Estimates, from a fitted model

ML-estimated longitudinal sound velocity [km/s]:
ScI3, 2.47
B2Cr5As (I4/mcm, No. 140), 7.0
Y2.6Bi0.4Al5O12 (Ia-3d, No. 230), 8.1
Ba3V2(SnO4)3, 5.6
Ir0.95Re0.05, 5.3
F, 2.49
FeI3, 2.28
YNiP, 5.9
Ca2SiSe4, 4.06
Cu0.89Ge2.56Si0.04P2.5, 5.2
Co23O6, 5.7
EuHo2Sn3Cd2, 3.50
Ba3HfF10, 4.08
TiRhSb, 5.3
Mg0.96Fe0.04SiO3, 8.8
Pr3GeAsO9 (P21/c, No. 14), 5.6